# ML estimates for possibly hypothetical materials (not calculations)

| Formula | Method | Remark | Young's modulus [GPa] |
|---|---|---|---|
| amorphous Y–Zr–Hf–O–N (16.8 at.% Y, 12.1 at.% Zr, 10.2 at.% Hf, 43.3 at.% O and 17.7 at.% N) | ML-r²SCAN+rVV10 | a learned potential made the glass | 130 |
| amorphous W64Ni36 | ML-r²SCAN | a learned potential made the glass; the modulus is about 15% above a fully relaxed glass's | 202 |
| amorphous Sr37Si8.7O54.3 | ML-r²SCAN+rVV10 | a learned potential made the glass | 57 |
| amorphous In40Sn39Zn21 oxide | ML-r²SCAN+rVV10 | a learned potential made the glass | 114 |
| amorphous Si91Cu9 oxynitride with 5% N | ML-r²SCAN+rVV10 | a learned potential made the glass | 74 |
| ZrAuNi glass (atomic ratio Zr:Au:Ni = 64:26:10) | ML-r²SCAN | a learned potential made the glass; the modulus is about 15% above a fully relaxed glass's | 76 |
| amorphous Sr11.8Nb9.9Hf8.1Al7O63.2 | ML-r²SCAN+rVV10 | a learned potential made the glass | 83 |
| amorphous GaAsSbSe (atomic ratio Ga:As:Sb:Se = 21:31:39:9) | ML-r²SCAN+rVV10 | a learned potential made the glass | 42 |
| amorphous InGeTeS (atomic ratio In:Ge:Te:S = 13:45:11:31) | ML-r²SCAN+rVV10 | a learned potential made the glass | 43 |
| amorphous In19.4Si17.2O63.4 | ML-r²SCAN+rVV10 | a learned potential made the glass | 85 |
| a-Ti0.78B0.13Y0.09 | ML-r²SCAN | a learned potential made the glass; the modulus is about 15% above a fully relaxed glass's | 90 |
| amorphous B–Ta–O–N (40.6 at.% B, 3.5 at.% Ta, 27.9 at.% O and 27.9 at.% N) | ML-r²SCAN+rVV10 | a learned potential made the glass | 92 |
| amorphous Si61H24C15 at 2.053 g/cm³ | ML-r²SCAN+rVV10 | a learned potential made the glass | 88 |
| amorphous Si38Hf32Zn30 oxide | ML-r²SCAN+rVV10 | a learned potential made the glass | 95 |
| amorphous Ge16Ga37Se47 | ML-r²SCAN+rVV10 | a learned potential made the glass | 48 |
| amorphous Y23.7Ta11.7O64.7 | ML-r²SCAN+rVV10 | a learned potential made the glass | 111 |